However they are worded, all statements below give machine-learned estimates of the named method's results, not calculations or measurements. Some random noise has been added.

The ML-estimated HSE value of the interstitial trapping energy (energy before capture minus energy after, neutral charge states throughout) for the Bi2V complex in diamond-cubic germanium after capturing tantalum at an interstitial site is 2.24 eV.
What does ML-estimated HSE give for the interstitial trapping energy (energy before capture minus energy after, neutral charge states throughout) of a single Mg4V defect in Ge (germanium) with an extra sodium atom between lattice sites attached? 1.26 eV.
Density functional theory with ML-estimated HSE puts the binding energy (positive if they attract) (between neutral defects) for a pair made of Pd at a substitutional site and the Hf interstitial in silicon at 2.1 eV.
Note that the ML-estimated HSE interstitial binding energy (relative to the existing neutral cluster and a distant neutral interstitial, positive if bound) for the hydrogen interstitial added to a complex of one vacancy and two Sb on adjoining lattice sites in diamond cubic silicon (Fd$\bar{3}$m) is 2.6 eV.
ML-estimated HSE | the Li_i defect bound to a vacancy whose nearest neighbours include two N in Ge (germanium) | neutral-interstitial binding energy | about 2.5 eV
Question: For the complex formed when one hafnium atom in an interstitial position joins the vacancy-centred ZnV cluster in diamond-cubic Ge (Fd-3m), what is the sequential binding energy (energy with which the preformed neutral cluster holds one further neutral interstitial) in ML-estimated HSE? Answer: about 3.03 eV.
Our ML-estimated HSE estimate of the binding energy (positive if they attract) (between neutral defects) for a pair made of a Cr interstitial and a W interstitial (Cr$_{i}$–W$_{i}$) in elemental silicon-I is 0.57 eV.
For the total association energy (energy released when the vacancy and all dopants come together, all species neutral) for the SnBeV complex in α-germanium, the ML-estimated HSE value is 1.48 eV.
For a monovacancy with three Sb and one Se substituted in its first shell in diamond-cubic germanium (remark: all defects neutral), the ML-estimated HSE cumulative binding energy is 6.4 eV.
This section concerns a single oxygen interstitial added to a vacant site bordered by one Sn in substitutional positions in germanium (remark: all defects neutral), whose stepwise interstitial binding energy in ML-estimated HSE is about 1.4 eV.
The predicted binding energy (positive if they attract) (between neutral defects) for Pd on Si's site next to interstitial Pd in diamond cubic Si (Fd-3m), using ML-estimated HSE, is 1.7 eV.
With ML-estimated HSE, the binding energy (positive if they attract) (between neutral defects) for a Nbᵢ-Taᵢ pair in α-germanium is about 1.56 eV.
